Estimates for ideal, clean interfaces

[surrogate r2SCAN+rVV10] CuSe2(010) (Pnnm)/CuInSe2(101) (I-42d) interface (remark: this method failed a lab check: work of separation): W_sep = 0.3 J m⁻²
[surrogate r2SCAN+rVV10] V(100) (Im-3m)/Cu2GeTe3(010) (Imm2) interface: W_sep = 2.45 J m⁻²
[surrogate r2SCAN+rVV10] Cu3VS4(100) (P-43m)/AgCl(100) (Fm-3m) interface: W_sep = 0.89 J m⁻²
[surrogate r2SCAN+rVV10] Fm-3m Ir2P(100) on Fm-3m Pt(110): W_sep = 4.37 J m⁻²
[surrogate r2SCAN+rVV10] PaIr3(100) (Pm-3m)/HfRu(110) (Pm-3m) interface: W_sep = 5.02 J m⁻²
[surrogate r2SCAN+rVV10] Cmcm ScGe(010) on Pm-3m TiIr3(110): W_sep = 4.61 J m⁻²
[surrogate r2SCAN+rVV10] PtSb(10-11) (P6_3/mmc)/Zr2Si(101) (I4/mcm) interface: W_sep = 3.34 J m⁻²
[surrogate r2SCAN+rVV10] TiTe2(0001) (P-3m1)/PtSe2(0001) (P-3m1) interface: W_sep = 0.38 J m⁻²